Estimated by a model fitted to DFT

Crystal, Theory, Ideal work of separation (W_sep) [J m⁻²]
Ti3AlC(100) deposited on TiSb2(110), surrogate r2SCAN+rVV10, 2.48
Fd-3m Fe3O4(100) on Fm-3m TiN(100), surrogate r2SCAN+rVV10, 3.05
Ir(110) deposited on Ti2AlN(10-10), surrogate r2SCAN+rVV10, 3.75
ZnCl2(100) deposited on CaWO4(101), surrogate r2SCAN+rVV10, 0.74